{"compound": "Pu4BeN2", "space_group": "Cmcm", "system": "(130) surface", "method": "ML-r²SCAN", "workfunction [eV]": 2.70}
{"compound": "Ni (111)/CdF2 (111) (fluorite type)", "method": "ML-r2SCAN+rVV10 with HSE06 band edges", "Schottky barrier Φ_n [eV]": 0.55}
{"compound": "Ba2Li2Se3", "space_group": "R-3m, rhombohedral", "method": "ML-r²SCAN", "electronic dielectric permittivity ε_el (r2SCAN meta-GGA)": 4.66}
{"compound": "Si0.78Y0.22O1.15N0.493 glass", "method": "an ML model of a learned potential", "volumetric mass density [g/cm³]": 3.20}
{"compound": "CaNdZnTaO6", "space_group": "P-1", "method": "ML-HSE06, on the structure from r2SCAN+U", "ε_∞": 4.13}
{"compound": "film of Y2In on AlGaAs2 (110)", "method": "ML-r²SCAN", "interfacial energy σ [J/m^2]": -1.28}
{"compound": "Co4Sn3Te", "space_group": "Pm", "method": "ML-r²SCAN", "predicted bandgap [eV]": 0.00}
{"compound": "amorphous Hf0.9Y0.1O1.95 on 4H-SiC", "method": "ML-r2SCAN with hybrid band edges", "remark": "a learned potential made the glass; this method failed a lab check", "conduction band offset (Hf0.9Y0.1O1.95 relative to 4H-SiC) [eV]": 0.82}
{"compound": "interface of LaAlO3 with AgTaO3, (001) orientation, at the in-plane lattice constant of CaTiO3", "method": "an ML model of a dielectric-dependent hybrid + spin-orbit coupling", "remark": "this method failed a lab check", "CBM of AgTaO3 relative to LaAlO3 [eV]": -1.76}
{"compound": "hexagonal Y5Ge3 (0001) on top of rhombohedral InF3 (0001)", "method": "ML-r2SCAN+rVV10 with HSE06 band edges", "remark": "this method failed a lab check", "Schottky barrier Φ_n [eV]": -0.02}
{"compound": "Bi3Zn6YB4O18", "space_group": "Imm2, orthorhombic", "system": "temperature: 300", "method": "ML-r²SCAN", "κ_L (avg., isotopically pure, 300 K, r2SCAN-BTE) [W/(m·K)]": 1.84}
{"compound": "CoFeGe2O6", "space_group": "C2/c", "system": "(010) surface", "method": "ML-r2SCAN+U+rVV10", "ionisation energy [eV]": 5.10}
{"compound": "strontium yttrium tantalate", "space_group": "Fm-3m, cubic", "method": "ML-r²SCAN", "κ_L (avg., isotopically pure, 300 K, r2SCAN-BTE) [W/(m·K)]": 2.30}
{"compound": "CuGaIn3Y5", "space_group": "P4/mmm, tetragonal", "method": "ML-r²SCAN", "predicted bandgap [eV]": 0.00}
{"compound": "Ru (0001)–arsenene monolayer interface", "method": "ML-r2SCAN+rVV10", "work of separation without relaxation [J/m^2]": 2.04}
{"compound": "PdSi2Te2Se2", "space_group": "C2/m, monoclinic", "system": "at 300 K", "method": "ML-r2SCAN+rVV10", "κ_L (isotopically pure) [W/(m·K)]": 8.0}